These calculated values have been blurred a little, so none is exact

- 4H-silicon carbide, Al atom occupying a Si lattice site complexed with a vanadium atom occupying a Si lattice site: approximate HSE binding energy (positive if they attract) (Al_Si(-1) + vanadium_Si(0) → Al_Si–vanadium_Si(-1)) -0.04 eV
- orthorhombic hafnium oxide (Pca21, no. 29), Mo interstitial migration, polar orthorhombic, 2+ charge state: approximate r²SCAN (remark: If the spin changes on the way, to 2 unpaired electrons, the barrier in r2SCAN could be as low as 2.79 eV; If the spin changes on the way, to 2 unpaired electrons, the barrier in HSE06 could be as low as 2.98 eV) migration barrier (along [1 0 0]) 2.63 eV
- monoclinic gallium oxide (C2/m, no. 12), Fe interstitial migration, β-phase, 2+ charge state, unpaired electrons: 4: approximate r²SCAN migration barrier (along [0 1 0]) 0.24 eV
- trigonal germanium dioxide (P3121, no. 152), Au interstitial migration, α-quartz, 1+ charge state: approximate r²SCAN migration barrier (along [0 0 1]) 0.96 eV
- wurtzite aluminum nitride (P63mc, no. 186), Al vacancy complexed with an interstitial H atom: approximate HSE (remark: v_Al can rearrange into a lower defect) binding energy (positive if they attract) (v_Al(0) + H_i(+1) → v_Al–H_i(+1)) 2.67 eV
- α-Al2O3 (R-3c), C on O's site next to N on O's site: approximate HSE binding energy (positive if they attract) (C_O(+2) + N_O(0) → C_O–N_O(+2)) 2.98 eV
- zinc-blende indium phosphide (F-43m, no. 216), Zn atom occupying an In lattice site complexed with a P vacancy: approximate HSE binding energy (positive if they attract) (Zn_In(-1) + v_P(+1) → Zn_In–v_P(0)) 0.88 eV
- orthorhombic disilicon dinitride oxide (Cmc21, no. 36), Al atom occupying a Si lattice site complexed with a N vacancy: approximate HSE (remark: Al_Si–v_N can rearrange into a lower defect; v_N(0) can rearrange into a lower defect; v_N can rearrange into a lower defect) binding energy (positive if they attract) (Al_Si(-1) + v_N(0) → Al_Si–v_N(-1)) 0.18 eV
- cubic scandium oxide, N atom occupying an O lattice site complexed with an O vacancy: approximate HSE (remark: N_O–v_O(+6) may not be converged) transition level above valence band (+6/+4) 0.73 eV
- bixbyite indium oxide, C atom occupying an O lattice site complexed with a Mg atom occupying an In lattice site: approximate HSE (remark: C_O–Mg_In(+5) may not be converged; C_O(+6) may not be converged) binding energy (positive if they attract) (C_O(+6) + Mg_In(-1) → C_O–Mg_In(+5)) 3.25 eV
- monoclinic zirconia, Cl atom occupying an O lattice site complexed with a F atom occupying an O lattice site: approximate HSE transition level above valence band (+4/+2) -0.45 eV
- cubic silicon (Fd-3m, no. 227), Ti interstitial migration, diamond-cubic, neutral charge state, unpaired electrons: 2: approximate r²SCAN migration barrier (in all three dimensions) 1.98 eV
- β-silicon nitride, Mg atom occupying a Si lattice site complexed with a Ti atom occupying a Si lattice site: approximate HSE (remark: some electrons of Mg_Si–Ti_Si(-3) may be the host's own) transition level above valence band (-2/-3) 4.93 eV
- wurtzite gallium nitride, O atom occupying a N lattice site complexed with a N vacancy: approximate HSE transition level above valence band (+1/0) 2.38 eV
- ZnO (P63mc), Ge migration by the interstitial mechanism, wurtzite, charge +2: approximate HSE (remark: In r2SCAN a form with the displaced host atom further from the guest, or the host further rearranged, lies up to 0.3 eV below the lowest compact form) migration barrier (within the (0 0 1) plane) 0.96 eV